# Estimates from a network trained on simulations (not simulated directly)

compound	symmetry	system	method	remark	result
diterbium trioxide	#12	-	ML-r2SCAN meta-GGA	without LO-TO splitting	highest phonon wavenumber at q = 0 (without LO–TO splitting) 604 cm-1
P4/nmm PbClF(001) on P63/mmc WSe2(0001), fit 2	-	-	ML-r2SCAN+rVV10 with HSE06 band edges	-	ΔE_v (PbClF relative to WSe₂) -3.0 eV
amorphous Nb₀.₅₅Se₀.₁₈Hf₀.₁₇Ag₀.₁	-	-	ML-r2SCAN meta-GGA	a learned potential made the glass	dielectric constant κ (static) 19
monoclinic Pd₅B₂(111̄)/cubic ZrRu(110)	-	-	ML-r2SCAN+rVV10	this method failed a lab check	ideal work of separation (W_sep) 3.9 J/m²
lithium niobate-type LiTaO₃(112̄0)–Ag(001) interface	-	-	ML-r2SCAN+rVV10	this method failed a lab check	separation work 0.7 J/m²
ZrCo4P2	R-3m	-	ML-r2SCAN, quasi-harmonic to first order	-	mean linear thermal expansion coefficient at 300 K from r2SCAN 10 ppm/°C
LaKSb2	P4/nmm	(102) surface	ML-r2SCAN meta-GGA	-	r²SCAN ΔE_ads(H) -0.1 eV
PbTiO3/LaAl0.75In0.25O3 on LaAl0.75In0.25O3(001)	-	-	an ML model of a dielectric-dependent hybrid with spin–orbit coupling	this method failed a lab check	ΔE_v (PbTiO₃ relative to LaAl₀.₇₅In₀.₂₅O₃) 1.3 eV